Machine-learning estimates, not calculations

Ru, Se_Ru with a neighbouring V_Ru, hcp
functional: ML-r2SCAN
migration barrier: 2.04 eV

SiGe, mobile interstitial Ni in the 0 charge state, ordered zinc-blende
functional: ML-predicted HSE06
kinetic barrier to long-range diffusion: 0.5 eV

hafnon, HfSiO4, Al on Hf's site next to Sc on Hf's site
functional: ML-predicted HSE06
binding energy (positive if they attract) (Al_Hf(-1) + Sc_Hf(-1) → Al_Hf–Sc_Hf(-2)): -0.28 eV

wurtzite GaN, C atom occupying a N site paired with a Cu atom occupying a Ga site
functional: ML-predicted HSE06
remark: shallow levels aren't counted
E(+4/+3) − E_VBM: 0.22 eV

rutile SnO2 [P42/mnm], scandium substituting for tin next to a nickel atom at an interstitial site
functional: estimated HSE06
remark: shallow levels aren't counted
transition level below conduction band (+1/0): 0.36 eV

α-quartz SiO2, substitutional Hf on the Si site immediately neighbouring the Li-on-Si substitution
functional: ML-estimated HSE06
pair binding energy (Hf_Si(0) + Li_Si(-2) → Hf_Si–Li_Si(-2)): 0.77 eV

cubic ZnSe, S-on-Se substitution paired with one H atom in an interstitial position at nearest-neighbour distance
functional: estimated HSE06
binding energy (Fermi level at the valence band's top): 0.42 eV

bixbyite In2O3 [Ia-3], complex of a Fe_In substitution and germanium in place of one indium atom
functional: ML-estimated HSE06
binding energy (positive if they attract) (Fermi level at mid-gap): 0.02 eV